Approximate values from a learned model for real and hypothetical materials (not calculations):

When orthorhombic Cu₃Sn(001)/cubic AlAs(100), coincidence cell 2 is calculated with ML-r²SCAN+rVV10 (remark: this method failed a lab check), the work of separation is 1.38 J/m².

We ran ML-r²SCAN+rVV10 on P42/mnm V8N(100) on Pm-3n Nb3Ge(110) (remark: this method failed a lab check) and found that its work of separation is 5.07 J/m².